Regarding Ho$_2$O$_6$Se, its ML-estimated band gap is 5.9 eV.
Table 1. Selected properties of La$_{0.9}$Pr$_{0.1}$CrO$_3$. ML-estimated band gap: 3.29 eV